Estimates for ideal, clean interfaces

When the Fm-3m CrN(100)/I-4 Cu2ZnSnSe4(100) interface is calculated with surrogate r2SCAN+rVV10, the work of separation is 0.58 J/m².
We ran surrogate r2SCAN+rVV10 on the Pm-3m ScPt3(100)/F-43m ZnSe(100) interface (remark: this method failed a lab check: work of separation) and found that its work of separation is 2.14 J/m².